{"compound": "amorphous Se0.52Te0.35As0.13", "method": "ML-r²SCAN+rVV10", "remark": "a learned potential made the glass", "formation energy [eV/atom]": 0.07}
{"compound": "amorphous Y0.95La0.05Ox", "method": "ML-r²SCAN+rVV10", "remark": "a learned potential made the glass", "formation energy [eV/atom]": -3.77}
{"compound": "amorphous La68Nb22Hf10 oxide", "method": "ML-r²SCAN+rVV10", "remark": "a learned potential made the glass", "formation energy [eV/atom]": -3.58}
{"compound": "amorphous boron aluminum yttrium oxynitride (Al/(B+Al+Y) = 0.15, Y/(B+Al+Y) = 0.1, N/(N+O) = 0.49)", "method": "ML-r²SCAN+rVV10", "remark": "a learned potential made the glass", "formation energy [eV/atom]": -1.88}
{"compound": "amorphous P0.71Mo0.19H0.1 (1.937 g/cm3)", "method": "ML-r²SCAN+rVV10", "remark": "a learned potential made the glass", "formation energy [eV/atom]": -0.11}
{"compound": "amorphous Ag0.45Te0.32Ge0.23", "method": "ML-r²SCAN+rVV10", "remark": "a learned potential made the glass", "formation energy [eV/atom]": 0.09}
{"compound": "amorphous Si0.54Mg0.26Ge0.2O1.74", "method": "ML-r²SCAN+rVV10", "remark": "a learned potential made the glass", "formation energy [eV/atom]": -2.69}
{"compound": "amorphous Pt45Si28Sn27 oxide", "method": "ML-r²SCAN+rVV10", "remark": "a learned potential made the glass", "formation energy [eV/atom]": -1.92}
{"compound": "amorphous Te0.7Ge0.3O2", "method": "ML-r²SCAN+rVV10", "remark": "a learned potential made the glass", "formation energy [eV/atom]": -1.28}
{"compound": "amorphous Nb0.44Se0.21As0.19S0.16", "method": "ML-r²SCAN+rVV10", "remark": "a learned potential made the glass", "formation energy [eV/atom]": -0.66}
{"compound": "amorphous InSnOx (In:Sn = 77:23)", "method": "ML-r²SCAN+rVV10", "remark": "a learned potential made the glass", "formation energy [eV/atom]": -1.77}
{"compound": "amorphous Si-N (37 at.% N, balance Si, 2.372 g/cm3)", "method": "ML-r²SCAN+rVV10", "remark": "a learned potential made the glass", "formation energy [eV/atom]": -0.51}
{"compound": "amorphous Ni77B18Fe5", "method": "ML-r²SCAN", "remark": "a learned potential made the glass", "formation energy [eV/atom]": -0.03}
{"compound": "amorphous W0.61Ta0.24Si0.15", "method": "ML-r²SCAN", "remark": "a learned potential made the glass", "formation energy [eV/atom]": 0.16}
{"compound": "amorphous Si0.9Na0.1O1.85", "method": "ML-r²SCAN+rVV10", "remark": "a learned potential made the glass", "formation energy [eV/atom]": -2.94}
{"compound": "amorphous Sb0.54Se0.27Ge0.19", "method": "ML-r²SCAN+rVV10", "remark": "a learned potential made the glass", "formation energy [eV/atom]": 0.02}
{"compound": "amorphous Cr0.56H0.22Zr0.22 (2.395 g/cm3)", "method": "ML-r²SCAN+rVV10", "remark": "a learned potential made the glass", "formation energy [eV/atom]": 0.25}
{"compound": "amorphous Te0.53Se0.38Ge0.09", "method": "ML-r²SCAN+rVV10", "remark": "a learned potential made the glass", "formation energy [eV/atom]": 0.03}
{"compound": "amorphous Mo0.77Ta0.23", "method": "ML-r²SCAN", "remark": "a learned potential made the glass", "formation energy [eV/atom]": 0.26}
{"compound": "amorphous Ag53Te47 oxide", "method": "ML-r²SCAN+rVV10", "remark": "a learned potential made the glass", "formation energy [eV/atom]": -0.90}
{"compound": "amorphous carbon-hydrogen (96 at.% C and 4 at.% H, 2.508 g/cm3)", "method": "ML-r²SCAN+rVV10", "remark": "a learned potential made the glass", "formation energy [eV/atom]": 0.57}
{"compound": "amorphous Mg83Si17 oxynitride with 50% N", "method": "ML-r²SCAN+rVV10", "remark": "a learned potential made the glass", "formation energy [eV/atom]": -1.87}
{"compound": "amorphous Sb0.35S0.32Te0.24Ge0.09", "method": "ML-r²SCAN+rVV10", "remark": "a learned potential made the glass", "formation energy [eV/atom]": -0.10}
{"compound": "amorphous Sb55Ge35Se10", "method": "ML-r²SCAN+rVV10", "remark": "a learned potential made the glass", "formation energy [eV/atom]": 0.11}